formula  space group  system  functional  remark  (+/0) level's depth below the conduction band minimum [eV]
triclinic AuPS₄  P1̄  Tm on the Au site  ML-HSE06  further charges may be stable; 4f levels left out  1.70
chalcopyrite magnesium germanium arsenide  -  As antisite on the Mg site  ML-r2SCAN with HSE06 band edges  further charges may be stable  0.50
monoclinic AgYCaPo₃  P2₁/m  Y antisite on the Ca site  ML-r2SCAN+rVV10 with HSE06 band edges  further charges may be stable  0.03
triclinic TiZrCa₂C₂O₁₀  P1̄  Al on the Zr site  ML-HSE06  further charges may be stable  3.88
monoclinic TbVO₈Se₂  P2₁/m  F on the O site  ML-r2SCAN with HSE06 band edges  further charges may be stable; 4f levels left out  1.67
Y6WO12  R-3  Y vacancy  ML-HSE06  further charges may be stable  3.04
trigonal platinum diselenide  P3̄m1  I on the Se site  ML-HSE06  further charges may be stable  0.07
Cu2InAlS4  I-42m  Rh on Cu's site  ML-DD-RSH-CAM  further charges may be stable  1.27
tetragonal Bi₂ErO₄Cl  P4/mmm  Cl antisite on the O site  ML-r2SCAN with HSE06 band edges  further charges may be stable; 4f levels left out  0.00
tetragonal ZnSr₄O₅  I4/m  N on the O site  ML-r2SCAN with HSE06 band edges  further charges may be stable  3.02
tetragonal Sn₂TiO₄  P4₂/mbc  Cl on the O site  ML-HSE06  further charges may be stable  0.63
tetragonal Si₁₁As₄  P4̄m2  As vacancy  ML-r2SCAN+rVV10 with HSE06 band edges  further charges may be stable  0.67
orthorhombic Mg₂BO₃F  Pnma  Se on the F site  ML-r2SCAN with HSE06 band edges  further charges may be stable  4.63
hexagonal Al₃ScC₃  P6₃/mmc  H interstitial  ML-DD-RSH-CAM  further charges may be stable  0.00
monoclinic ZnCu₂SiTeS₃  Cm  P on the Si site  ML-HSE06  further charges may be stable  0.87
monoclinic C₁₂H₁₄CdI₂N₂  C2/c  N self-interstitial  ML-r2SCAN with HSE06 band edges  further charges may be stable  3.00
tetragonal ThCa₂Si₈O₂₀  I422  W on the Th site  ML-r2SCAN with HSE06 band edges  further charges may be stable  3.76
rhombohedral LaLi₆As₃  R3̄m  Li antisite on the La site  ML-r2SCAN with HSE06 band edges  further charges may be stable  0.99
Al4HgGe3As4Se2S2  Cm  Al on Hg's site  ML-r2SCAN with HSE06 band edges  further charges may be stable  0.08
hexagonal MoWTe₂Se₂  P6̄m2  H interstitial  ML-HSE06  further charges may be stable  0.03
triclinic ScPSe₃S  P1̄  Br on the Se site  ML-HSE06  further charges may be stable  0.71
monoclinic AlIn₇O₁₂  C2/c  Mn on the O site  ML-HSE06  further charges may be stable  0.40
hexagonal tin disulfide  P6₃mc  I on the S site  ML-HSE06  further charges may be stable  0.06
monoclinic Gd₃ONSe₂  C2/m  S on the N site  ML-r2SCAN with HSE06 band edges  further charges may be stable  0.06
triclinic C₇ZrO₁₆  P1  Zr vacancy  ML-HSE06  further charges may be stable  4.97
tetragonal HfCdN₂  I4̄2d  Sb on the Hf site  ML-r2SCAN with HSE06 band edges  further charges may be stable  0.08
orthorhombic Al₂GeO₅  Cmcm  O self-interstitial  ML-r2SCAN with HSE06 band edges  further charges may be stable  4.34
rhombohedral barium orthovanadate  R3̄m  Si on the vanadium site  ML-r2SCAN with HSE06 band edges  further charges may be stable  4.79
rhombohedral YLa₃O₆  R3̄  Cl on the O site  ML-HSE06  further charges may be stable  0.54
orthorhombic Ir₂Te₃Se₃  Pmn2₁  N on the Se site  ML-r2SCAN+rVV10 with HSE06 band edges  further charges may be stable  0.78
orthorhombic TaCsB₂O₆  Pmn2₁  Ce on the Ta site  ML-r2SCAN with HSE06 band edges  further charges may be stable  3.80
rhombohedral Hf₇Ca₂O₁₆  R3̄  vanadium on the Hf site  ML-HSE06  further charges may be stable  3.91